Surrogate-model predictions

1. TiO2 (space group P42/mnm), interstitial zirconium (Zr_i) diffusion, rutile, charge state +2: estimated DFT (r2SCAN) migration barrier 1.7 eV
2. diamond cubic Si, Cr_i-H_i associate: ML-predicted hybrid DFT (HSE06) (remark: shallow levels aren't counted) ε(0/+1) − Ev 0.24 eV
3. β-Si3N4, B_Si-C_i associate: ML-hybrid DFT (HSE06) (remark: shallow levels aren't counted) acceptor ionization energy (-1/0) 3.38 eV
4. monoclinic Ga2O3, C_Ga-Sn_Ga associate: ML-predicted hybrid DFT (HSE06) (remark: shallow levels aren't counted) ε(+2/+3) − Ev 0.03 eV
5. YOF (space group R-3m), Sn migration by the interstitial mechanism, rhombohedral, charge +2: surrogate DFT (r2SCAN) migration barrier 1.86 eV
6. monoclinic HfO2 (space group P21/c), W on Hf's site next to interstitial Be: ML-predicted hybrid DFT (HSE06) (remark: shallow levels aren't counted) ε(+2/+3) − Ev 2.95 eV
7. ZrN (space group Fm-3m), Al migration by the vacancy mechanism, rock-salt, on N's site, paired with a vacancy of N: ML-predicted DFT (r2SCAN) migration barrier 4.1 eV
8. CaF2 (space group Fm-3m), interstitial silicon (Si_i) diffusion, fluorite-type, charge state 0: ML-predicted DFT (r2SCAN) migration barrier 0.89 eV
9. zinc-blende InP (space group F-43m), As_In-Mn_i associate: ML-estimated hybrid DFT (HSE06) (remark: shallow levels aren't counted) ε(0/+1) − Ev 1.15 eV
10. wurtzite GaN (space group P63mc), Cu on Ga's site next to interstitial F: ML-estimated hybrid DFT (HSE06) (remark: shallow levels aren't counted) ε(0/+1) − Ev 0.17 eV
11. monoclinic ZrO2 (space group P21/c), Sc on Zr's site next to W on Zr's site: ML-predicted hybrid DFT (HSE06) (remark: shallow levels aren't counted) ε(0/+1) − Ev 3.16 eV
12. hexagonal La2O3, P_O-K_i associate: surrogate hybrid DFT (HSE06) (remark: shallow levels aren't counted) ε(0/+2) − Ev 2.58 eV
13. ordered Hf0.5Zr0.5O2 (space group Pc), V_Hf-V_Hf associate, ordered arrangement of the alloy atoms: ML-estimated hybrid DFT (HSE06) (remark: shallow levels aren't counted) ε(-8/-6) − Ev 2.57 eV
14. zinc-blende AlAs (space group F-43m), Ga on Al's site next to interstitial vanadium (V, which isn't a vacancy): ML-hybrid DFT (HSE06) binding energy of the complex (> 0 is attractive) for Ga_Al[0] + vanadium_i[+2] -> (Ga_Al–vanadium_i)[+2] 0.07 eV
15. antiferrodistortive SrTiO3, C_Ti-In_Sr associate: ML-hybrid DFT (HSE06) (remark: shallow levels aren't counted) ε(-2/+1) − Ev 3.37 eV
16. 2H-WS2 (space group P63/mmc), O on S's site next to interstitial F: ML-predicted hybrid DFT (HSE06) binding energy of the complex (> 0 is attractive) for O_S[0] + F_i[-1] -> (O_S–F_i)[-1] 0.29 eV